Estimates, from a fitted model

For each compound: ML-estimated band gap [electron volts]; ML-estimated formation enthalpy [eV atom⁻¹]
Ga1.8Pb0.2O3 = 4.37 -2.13
Tl<sub>2</sub>PtCu<sub>1.6</sub>Ag<sub>0.4</sub>S<sub>4</sub> = 1.05 -0.32
In2HgS3.95Se0.05 = 1.75 -0.63
Pnma SnS<sub>0.3</sub>Br<sub>0.0276</sub>Se<sub>0.67</sub>Cl<sub>0.0024</sub> = 0.95 -0.47
Tl<sub>1.8</sub>Cs<sub>0.2</sub>Hg<sub>3</sub>Te<sub>4</sub> (thallium cesium mercury telluride) = 0.98 -0.25
Mo<sub>0.43</sub>P<sub>0.57</sub>O<sub>2</sub> = 2.59 -2.26
RbGdCdSe<sub>3</sub> (rubidium gadolinium cadmium selenide) = 2.71 -1.53
RbSc(SO<sub>3</sub>)<sub>2</sub> = 5.47 -2.22
KAlSe<sub>2</sub> (potassium aluminum selenide) = 3.54 -1.35
Cd<sub>0.99</sub>Ni<sub>0.01</sub>O (cadmium nickel oxide) (Fm-3m) = 2.42 -1.33
Cs<sub>2</sub>PdN<sub>2</sub> (cesium palladium nitride) = 1.29 -0.23
Al<sub>6</sub>Te<sub>10</sub>Ge = 1.56 -0.58
Li<sub>0.58</sub>Cu<sub>1.42</sub>ZnSnSe<sub>4</sub> = 1.16 -0.60
K<sub>7</sub>Gd<sub>3</sub>Te<sub>2</sub>S<sub>12</sub> = 2.16 -1.42
Be<sub>2</sub>K<sub>7</sub>NaO<sub>12</sub>Sn<sub>3</sub> = 3.70 -2.08
Sr4NbGaO8 = 3.94 -3.07
RbBr0.8Cl0.2 = 7.08 -2.07
Cmcm RbZnYSe3 = 2.52 -1.62
SrTi<sub>0.97</sub>Ge<sub>0.03</sub>O<sub>3</sub> = 3.21 -3.45
R-3 Zn2GeS4 = 3.09 -0.80
Fe<sub>1.03</sub>Te<sub>0.57</sub>Se<sub>0.43</sub> = 0.55 -0.23
Al<sub>0.53</sub>Cr<sub>0.47</sub>CuS<sub>2</sub> (aluminum chromium copper sulfide) (I-42d) = 1.87 -0.83
Sr<sub>0.99</sub>Eu<sub>0.01</sub>Se (strontium europium selenide) = 3.95 -2.35
Dy<sub>0.1</sub>Si<sub>0.9</sub>O<sub>1.926</sub> = 7.80 -3.22
SnSe<sub>0.05</sub>Te<sub>0.95</sub> = 0.22 -0.31
KBa2CuC2N5 = 2.53 -0.62
BaTm<sub>2</sub>S<sub>4</sub> (barium thulium sulfide) = 2.87 -2.42
NaAlGe<sub>3</sub>Se<sub>9</sub>Pd = 1.95 -0.59
BaO3Y = 3.86 -3.27
Mg<sub>0.94</sub>Cd<sub>0.06</sub>Tm<sub>2</sub>Se<sub>4</sub> (magnesium cadmium thulium selenide) = 2.49 -1.89
GaAlS3 = 3.40 -1.20
Fm-3m Cs2SnBr2.34Cl3.66 = 3.83 -1.68